Estimates, from a fitted model

Table. ML-estimated band gap [eV].
MgGeAs2 = 1.5
BaCl3Cs = 7.7
Bi1.92Sb0.08Se3 = 0.47
Li2Sc2SiS6 = 2.8
Na2CdO2 = 2.9
Dy3BiO7 = 2.8
Sr1.724I0.4Br0.6F2.447 = 6.6
Rb2CsAlSb2 = 1.2
B0.95Bi0.05P = 1.7
O4Sc2Zn = 5.1
Li4.19Cr0.81TeO6 = 2.7
Dy2Be3Ge3P8 = 1.1
Tl4Nb2S10.96Se0.04 = 1.8
La3YbSe6 = 1.2
Cd2O = 0.8
Cs0.95K0.05CoO2 = 1.3
Tl2PtSe10 = 1.2
NaSnPS4 = 2.5
Al4Te3S = 1.9
H2Si6O13 = 8.2
KMgGaH2OF6 = 7.9
HClO3 (P1) = 7.6
SrZr(PS4)2 = 2.5
In1.74Cu0.26Se2.5 = 1.2
SrTeSe2O8 = 3.7
La4BrCl3O4 = 5.5
Zr1.8042K0.0558CuS4 = 1.2
As2FeSe (Im-3) = 0.33
Sn0.1Pb0.9Se0.72S0.28 = 0.18
Dy3GaTe0.05S5.95 = 2.7
AlSb0.9As0.1 = 1.6
CrO1.8S0.2 = 2.5